Machine-learning estimates, not calculations

Compound	Functional	Work per unit area to separate the interface into two free surfaces [J/m^2]
P-3m1 Nd2O2Se(01-11) on Fm-3m MnSe(100)	ML-predicted r2SCAN+rVV10	1
film of Nd$_{2}$O$_{2}$Te (103) on RuSe$_{2}$ (100)	ML-predicted r2SCAN+rVV10	0.9